Estimated by a model fitted to DFT

hexagonal Ti3Al(0001)/cubic PtAl(110)
functional: surrogate r2SCAN+rVV10
separation work: 4.16 J m-2

hexagonal Ni3N(10-11)/monoclinic TaSb2(10-1)
functional: surrogate r2SCAN+rVV10
separation work: 2.79 J m-2